{"formula": "zirconium palladium silicide ZrPdSi", "sg": "Pnma", "case": "Pd interstitial migration, path: the easiest", "xc": "ML-r²SCAN on a learned potential's paths", "migration energy barrier [eV]": 1.0}
{"formula": "La2Al2InGaPt9", "sg": "P4/mmm", "xc": "ML-DFT-PBEsol", "room-temperature resistivity [μΩ cm]": 16}
{"formula": "interface of β-Al0.25In0.25Ga1.5O3 with β-AlGaO3, strained to β-Al1.25Ga0.75O3 (−201)", "xc": "an ML model of a dielectric-dependent hybrid + spin-orbit coupling", "remark": "this method failed a lab check", "valence band offset E_v(β-Al0.25In0.25Ga1.5O3) − E_v(β-AlGaO3) [eV]": 0.4}
{"formula": "Zn3InN3", "sg": "F222", "case": "(100) surface", "xc": "ML-DFT (r2SCAN)", "work function [eV]": 4.7}
{"formula": "CoAl(110) on SnO2-ended BaSnO3(001) (cubic perovskite structure)", "xc": "ML-r²SCAN+rVV10", "remark": "this method failed a lab check", "ideal work of separation (W_sep) [J m-2]": 2.1}
{"formula": "β-Ga2O3(010)/V3Rh interface", "xc": "ML-r²SCAN with HSE06 band edges", "remark": "this method failed a lab check", "barrier height Φ_Bn [eV]": 0.2}
{"formula": "Na8Ca5MgSi4N12", "sg": "C2/m", "case": "(1 0 -1) surface plane", "xc": "ML-DFT (r2SCAN)", "ionization energy [eV]": 2.4}
{"formula": "AsOCl", "sg": "P2_12_12_1", "xc": "ML-r²SCAN+D4", "heat of formation [eV atom⁻¹]": -1.1}
{"formula": "TcSeS", "sg": "P2_13", "xc": "ML-DFT (r2SCAN)", "static relative permittivity": 18}
{"formula": "cadmium tin bismuth telluride CdSn4Bi3Te6", "sg": "Cm", "case": "(0 2 1) surface plane", "xc": "ML-r²SCAN+rVV10", "surface energy σ [J m-2]": 0.4}
{"formula": "thallium vanadium telluride Tl2V3Te6", "sg": "C2/m", "case": "(2 0 -1) surface plane", "xc": "ML-DFT (r2SCAN)", "work function [eV]": 4.3}
{"formula": "Zn(0001)/1L-Sb2Te3 contact", "xc": "ML-r²SCAN+rVV10 with HSE06 band edges", "remark": "this method failed a lab check", "barrier height Φ_Bn [eV]": -0.2}
{"formula": "amorphous As22Si7S71", "xc": "an ML model of a learned potential", "volumetric mass density [g/cm³]": 2.4}
{"formula": "Sr4Pd8Se3S9", "sg": "R-3m", "case": "temperature: 300", "xc": "ML-r²SCAN+rVV10", "isotopically pure average lattice thermal conductivity at 300 K (r2SCAN, BTE) [W/(m·K)]": 1.2}
{"formula": "Ti-Ni compound TiNi3", "sg": "I4/mmm", "case": "neutral Ti vacancy defect, Ti-rich conditions", "xc": "ML-DFT (r2SCAN)", "defect formation enthalpy ΔH_f [eV]": 3.8}
{"formula": "Al3Ru on a HfO2 substrate, interfacial oxygen 4.5 nm⁻²", "xc": "ML-DFT (r2SCAN)", "remark": "a learned potential made the glass", "rigid work of separation [J m-2]": 3.4}